Approximate values: calculated results with some random noise added.

For migration of the Hf(Ge)–V(Ge) pair in rutile germanium dioxide (charge state -4), the E_mig along [1 1 0] expected from approximate hybrid DFT (HSE06) is about 3.33 eV.
Approximate r²SCAN+rVV10 with HSE06 band edges puts the conduction band discontinuity ΔEc (positive if higher in the top layer) for Mo0.75W0.25Te2/indium monoselenide bilayer at about 0.5 eV.
For the Mg(Hf)–H(i) center in monoclinic HfZrO4 (HZO) (Pc, monoclinic, an ordered alloy) (remark: the host may rearrange around Mg_Hf(0)), the approximate hybrid DFT (HSE06) E_bind for neutral defects (energy cost of separating the pair) is 5.6 eV.
In approximate DFT (r2SCAN), the formation energy of a vacancy associated with migration of the Pd(Cu)–V(Cu) pair in fcc copper is 1.51 eV.
The value we adopt for the approximate DFT (r2SCAN) lowest calculated energy vs. the NN pair (charge -3, separation 5.39 Å) of the Na(Zn)–V(Zn) center in zinc-blende ZnS (remark: Na_Zn–v_Zn can rearrange into a lower defect) is about -0.39 eV.
Approximate DFT (r2SCAN) puts the E(solute at interface) − E(solute in bulk GaN) for Bi in place of N at the interface of AlN on GaN(0001) (0.71×10¹⁴ per cm²) at -0.02 eV.
In this work, the metastable Ec − ε(−/2−) for a vacancy of Se next to a vacancy of Zn in zinc-blende ZnSe (F-43m) at the approximate hybrid DFT (HSE06) level is about 0.83 eV.
According to approximate HSE06+SOC, the segregation energy relative to the bulk for Sb substituting for Si in plane 2 (site 4, 4 Si neighbors) at the a-Mo0.33Si0.67/Si interface, sample 2 equals -0.96 eV.
For substitutional Sb on Si site 6 of plane 4, with 4 Si nearest neighbors, in wide sample 6 of an amorphous Ti0.50Si0.50 contact to Si, the segregation energy relative to the bulk expected from approximate r²SCAN (VASP, unrelaxed) is -0.37 eV.
The table lists the approximate hybrid DFT (HSE06) E(solute at interface) − E(solute in bulk InP) for In0.5Al0.5As on InP(001) with F incorporated interstitially at the interface (1.43×10¹⁴ per cm²) as -0.72 eV.
We report the approximate DFT (r2SCAN) E_bind for Si(Ga) (q = +1) + V(Ga) (q = -3) ⇌ (Si(Ga)-V(Ga)) (q = -2) (energy cost of separating the pair) for the Si(Ga)–V(Ga) center in alpha-gallium nitride as 1.8 eV.
In the case of substitutional Sb on Ge or Si sites at the Ge/Si(110) interface (1.59×10¹⁴ per cm²), the interfacial segregation energy (Si bulk reference) from approximate hybrid DFT (HSE06) is 0.0 eV.
Based on approximate r²SCAN with HSE06 band edges, the Schottky barrier to the valence band for Zr5Si3/InGaAs2 (001) (remark: this method failed a lab check: a barrier's change between two contacts on one III–V crystal; this method failed a lab check: a barrier's change between two nitrides or other such compounds on Si or Ge) is estimated at 0.4 eV.
Approximate DFT (r2SCAN) metastable ε(0/−) − Ev for Ag on Cd's site next to a vacancy of Te in zinc-blende CdTe (F-43m): 0.36 eV.
According to approximate DFT (r2SCAN), the change in the band discontinuities ΔEv and ΔEc (Al0.25Ga0.75As minus GaAs) for a substitutional In impurity (Al or Ga site) at the Al0.25Ga0.75As/GaAs(001) interface (0.78×10¹⁴ per cm²) equals about 0.00 eV.
In the case of the B(Ga)–V(As) center in zinc-blende gallium arsenide (F-43m, cubic) (remark: the host may rearrange around B_Ga–v_As(-1); B_Ga–v_As can rearrange into a lower defect), the metastable ε(0/−) − Ev from approximate hybrid DFT (HSE06) is 0.5 eV.
The approximate dielectric-dependent hybrid+SOC prediction for the valence band discontinuity ΔEv (positive if higher in the first layer) of the lanthanum scandate/SrHf0.5Ti0.5O3 heterojunction, strained to PrScO3 (001) is 0.10 eV.
When the In-for-Si substitution in layer 1 of a-Ti0.33(Si,Ge)0.67/Si0.5Ge0.5 interface sample 3 (site 1, NN: 1 Ge + 3 Si) is treated with approximate r²SCAN (VASP, relaxed, spin orbit: False), the segregation energy relative to the bulk is -0.6 eV.
